Surrogate-model predictions for materials that may not exist (not calculations).

With ML-r2SCAN, we obtain for MgBeNF (space group R-3m) an electron band mass of 0.4 mₑ.
Calculations on a cubic Pd3Sn(100)/orthorhombic Bi2Se3(100) Schottky contact with ML-r²SCAN+rVV10 with HSE06 band edges (remark: this method failed a lab check) yield a φ_Bn of 0.0 eV.
Calculations on the Au(001)–LiF(001) interface with ML-r²SCAN+rVV10 with HSE06 band edges yield a φ_Bn of 6.5 eV.
With ML-HSE06, we obtain for Pu2MgRb2S6 (space group No. 12) an estimated band-gap energy of 1.9 eV.
Calculations on a bismuth monovacancy (V(Bi)) in Bi3TeO9Gd (space group No. 173) with ML-HSE06 (remark: further charges may be stable) yield a (+1/0) defect level above the top of the valence band of 1.1 eV.
Calculations on Sn2ZnKF8 (space group No. 2) with ML-r²SCAN and r²SCAN+rVV10 yield a static k value of 15.
With ML-r2SCAN, we obtain for lanthanum(III) tungstate (La2W3O12) (space group No. 113) (temperature: 300) a r2SCAN-BTE orientationally averaged lattice thermal conductivity at 300 K in the isotopically pure limit of 1.2 W/m-K.
Calculations on RbK3Ta4O12 (space group P4/mmm) with ML-r2SCAN yield a hole effective mass of 2.4 mₑ.
Calculations on the tetragonal SnO2(100)/orthorhombic Ni2Si(101) interface, fit 4 with ML-r²SCAN+rVV10 (remark: this method failed a lab check) yield a W_sep of 2.1 J/m2.
With ML-r²SCAN+rVV10, we obtain for Ce(111) on Ga2O3(11−20) (corundum structure) (remark: this method failed a lab check) a W_sep of 2.9 J/m2.
Calculations on InCo2CuS4 (space group No. 121) with ML-r²SCAN+rVV10 yield a hole effective mass of 1.8 mₑ.
Calculations on platinum substituting for magnesium (Pt(Mg)) in Mg2Si2As3P (space group No. 5) with ML-r²SCAN with HSE06 band edges (remark: further charges may be stable) yield a (+1/0) defect level above the top of the valence band of 0.4 eV.